Approximate values: calculated results with some random noise added.

As for the LaSi/Si (100) metal-semiconductor junction, with interfacial Au (remark: this method failed its lab check), the Φ_Bp with approximate r2SCAN with HSE06 band edges comes out at 0.48 eV.
Next is ScPd2Ga on α-Ga2O3(0001) (remark: this method failed its lab check), where approximate r2SCAN with HSE06 band edges puts the Φ_Bp at 4.52 eV.
The approximate r2SCAN+rVV10 with HSE06 band edges result for the Φ_Bp of R-3m Sb(0001) on R3m KBrO3(11-20) (remark: this method failed a lab check: a barrier's change between two metals on one substrate) is 2.86 eV.
Q: What is the approximate r2SCAN+rVV10 with HSE06 band edges Φ_Bp for monolayer α-In2Se3 (tetrahedral In down) on W(111) (remark: the sheet didn't stay whole; this method failed a lab check: a barrier's change between two contacts, against spectra)? A: about 0.83 eV.
At the approximate r2SCAN with hybrid band edges level, the valence band discontinuity ΔE_v (positive if higher in the semiconductor) for a ZrₓGe₁₋ₓO₂ (x = 0.6) gate dielectric on 3C-SiC (remark: a learned potential made the glass; this method failed its lab check) is 2.4 eV.
The approximate r2SCAN with HSE06 band edges Φ_Bp for YRh5 on CdTe(110) (remark: this method failed its lab check) is about 1.39 eV.
Entry for a Hf₀.₈Si₀.₂O₁.₄₅N₀.₃₆ gate dielectric on 4H-SiC (remark: a learned potential made the glass): approximate r2SCAN with hybrid band edges valence band discontinuity ΔE_v (positive if higher in the semiconductor) = about 1.5 eV.
Result for the monolayer WSe₂/Mg (101̄0) interface (remark: this method failed a lab check: a barrier's change between two contacts, against spectra), approximate r2SCAN+rVV10 with HSE06 band edges level, Φ_Bp: 0.95 eV.
Note that the approximate r2SCAN with HSE06 band edges Φ_Bp for the Ho/ZnS (001) metal-semiconductor junction (remark: this method failed a lab check: a barrier's change between two contacts on one III–V crystal; this method failed a lab check: a barrier's change between two nitrides or other such compounds on Si or Ge; 4f levels left out) is 1.8 eV.
